Learned estimates of DFT results for materials that may not exist (not simulated directly).

compound & space group & theory & estimated bandgap energy [eV] \\
\hline
Y2ZnAs2Se & P3m1, no. 156 & ML-hybrid DFT (HSE06) & 0.69 \\
MoWO4F4 & Pmc2_1, no. 26 & ML-G0W0 with spin-orbit coupling & 5.37 \\
Cs2LiCeCl6 & Fm-3m & ML-hybrid DFT (HSE06) & 4.69 \\
Cu2TeSe & R3m, no. 160 & ML-hybrid DFT (HSE06) & 0.00 \\
Mn3Bi4Sb2Se8S4 & P-1, no. 2 & ML-G0W0 with spin-orbit coupling & 1.06 \\
BeBPSO8 & P2, no. 3 & ML-hybrid DFT (HSE06) & 8.67 \\
Cd31SiTe24S8 & Cmm2 & ML-HSEsol & 0.88 \\
MgGeAsP & I2_12_12_1, no. 24 & ML-DD-RSH-CAM with spin-orbit coupling & 2.00 \\
Rb3La3US8 & Cm & ML-hybrid DFT (HSE06) & 2.56 \\
Sr2CaRaSe4 & P4/mmm, no. 123 & ML-hybrid DFT (HSE06) & 2.87 \\
NpUTl4Pb2Se8 & I-42d, no. 122 & ML-hybrid DFT (HSE06) & 1.49 \\
C22H8F8 & P-1 & ML-hybrid DFT (HSE06) & 3.29 \\
Li6NBr3 & Fm-3m, no. 225 & ML-hybrid DFT (HSE06) & 3.46 \\
Zn3Hg2Te5 & C2, no. 5 & ML-hybrid DFT (HSE06) & 1.29 \\
ZrTiC2 & P4/mmm & ML-hybrid DFT (HSE06) & 0.00 \\
CaY2Bi2O7 & R-3 & ML-hybrid DFT (HSE06) & 3.75 \\